Properties predicted by machine learning for real and hypothetical materials

[ML-r2SCAN with HSE06's shift] melt-quenched amorphous lanthanum aluminum scandium oxide (La0.75Al0.14Sc0.11O1.5) (remark: a learned potential made the glass; this method failed a lab check): predicted optical gap E_opt from Tauc extrapolation = 5.13 eV
[ML-HSE06] melt-quenched amorphous Ga–Si–Se–S (6 at.% Ga, 14 at.% Si, 62 at.% Se and 18 at.% S) (remark: a learned potential made the glass): predicted band gap excluding tail states = 2.33 eV
[ML-r2SCAN] largely disordered FeMo/amorphous ZrO2 interface, interfacial oxygen 2 nm⁻² (remark: a learned potential made the glass; this method failed a lab check): eWF = 4.13 eV
[ML-PBEsol] Ru2InP (Pmmn), (001) surface: work function Φ = 4.18 eV
[ML-r2SCAN+rVV10] melt-quenched amorphous W-Y-O-N (cation ratio W:Y = 80:20, N/(N+O) = 0.7) (remark: a learned potential made the glass): Young's modulus E = 120 GPa
[ML-r2SCAN+D4] Dy3AlC3(011) surface (Pmma, orthorhombic): work function Φ = 2.81 eV
[ML-r2SCAN] Ta3NbFe8Ag (C2/c, monoclinic): formation enthalpy = 0.02 eV/atom
[an ML model of a dielectric-dependent hybrid + SOC] KNbO3/BiLuO3 on GdScO3(001) (remark: this method failed a lab check): VBM of the first layer relative to the second layer = -1.03 eV
[ML-r2SCAN+rVV10] Na2LaBiS4 (P1): hole effective mass = 0.93 mₑ
[ML-r2SCAN] In5S5Cl (P2_1/m, monoclinic): electron band mass = 0.56 mₑ
[ML-HSE06 + SOC] GaAs0.875P0.125/AlAs0.5P0.5 (substrate: In0.375Ga0.625As(001)) (remark: this method failed a lab check): VBM of the first layer relative to the second layer = 0.67 eV
[ML-r2SCAN+rVV10 with HSE06 band edges] P42/mnm TaO2(101) on Fm-3m CdF2(111) (remark: this method failed a lab check): ΦBn = -0.09 eV
[ML-r2SCAN] Sr2MgGa7Fe3Pb (P-62m, hexagonal): ħω_p = 2.47 eV
[ML-r2SCAN+D3] melt-quenched amorphous Si–As–Te (23 at.% Si, 8 at.% As and 69 at.% Te) (remark: a learned potential made the glass): form. energy = 0.05 eV/atom
[ML-r2SCAN] NdMgRh4 (F-43m): shear modulus = 56 GPa
[ML-r2SCAN] LaY2MnO6 (P1, triclinic): predicted band gap Eg = 1.31 eV
[ML-HSE06 + SOC] In0.625Al0.375As0.9375P0.0625/In0.75Al0.25P (substrate: GaAs(001)) (remark: this method failed a lab check): VBM of the first layer relative to the second layer = 0.52 eV
[ML-r2SCAN+rVV10 with HSE06 band edges] Rb2PdSi5S12 (P4/nbm, tetragonal), V_S defect (remark: further charges may be stable): (−1/0) level relative to the valence band maximum = 2.75 eV
[ML-r2SCAN] Sm3Re2O9 (P-1, triclinic): optical permittivity ε_opt = 6.32
[an ML model of a learned potential] amorphous S70Sc30 oxynitride with 12% N: dens. = 3.15 g/cm3
[ML-r2SCAN+rVV10] Si2Ge6PbSe12S6 (P-43m, cubic): hole effective mass = 2.60 mₑ
[ML-r2SCAN+rVV10] Co(0001) coating on Li2O(111) (remark: this method failed a lab check): work of separation = 0.66 J m⁻²
[ML-r2SCAN with HSE06 band edges] zinc aluminate (Fd-3m, cubic), Tb_Zn defect, in the growth that favours it most (remark: further charges may be stable): defect formation enthalpy with the Fermi energy at midgap = 1.32 eV
[ML-r2SCAN] amorphous SiO2/HfO2 stack with an oxide layer whose cations are 75% tin and 25% zirconium (remark: a learned potential made the glass; this method failed a lab check; the HfO2 is largely crystalline): ΔVth = -0.057 V